crystal  method  remark  W_sep [J/m2]
Cu3Au(111) on NaTaO3(001) (orthorhombic perovskite structure)  ML-r2SCAN+rVV10  this method failed a lab check  0.75
Pb(111) on La2SiO5(−101) (X1 oxyorthosilicate structure)  ML-r2SCAN+rVV10  this method failed a lab check  0.49
Sb (0001)/Li3PO4 (110) (lithiophosphate type) interface  ML-r2SCAN+rVV10  this method failed a lab check  0.21
Cd (0001)/NbN (110) (rock salt type) interface  ML-r2SCAN+rVV10  this method failed a lab check  1.84
Sr (111)/Al2O3 (0001) (corundum structure) interface  ML-r2SCAN+rVV10  this method failed a lab check  1.48
Pb (111)/ZnTiO3 (10−14) (ilmenite type) interface  ML-r2SCAN+rVV10  this method failed a lab check  0.46
Sb (0001)/MoB (112) (α-MoB type) interface  ML-r2SCAN+rVV10  this method failed a lab check  1.25
Ni (001)/HfSi (111) (FeB type) interface  ML-r2SCAN+rVV10  this method failed a lab check  4.32